# Values estimated by a neural network for materials that may not exist

According to ML-r²SCAN, a-SiSrLaOxNy (Si:Sr:La = 43:31:26, O:N = 80:20) (remark: a learned potential made the glass) has an energy of formation of -2.88 eV atom⁻¹.